Machine-learning estimates, not calculations

θ-Al2O3 [C2/m], Ta on Al's site next to a vacancy of Al; ML-predicted hybrid DFT (HSE06) (remark: shallow levels aren't counted); trap depth Ec − Et (1+/0): 5.68 eV
beta-Si3N4 [P63/m], Mg on Si's site next to interstitial Cr; ML-predicted hybrid DFT (HSE06) (remark: shallow levels aren't counted); trap depth Ec − Et (1−/2−): 0.88 eV
monoclinic HfO2 [P2_1/c], O-on-Hf antisite defect complexed with Hf-site Lu; ML-predicted hybrid DFT (HSE06) (remark: shallow levels aren't counted); trap depth Ec − Et (1+/0): 4.56 eV